{"formula": "HfNb₃C₃", "sg": "I4₁32", "xc": "ML-r²SCAN", "bulk modulus [GPa]": 235}
{"formula": "(132) Ag₂ZnGeS₄ surface", "sg": "I4̄", "xc": "ML-r2SCAN+rVV10", "surface energy [J/m²]": 0.6}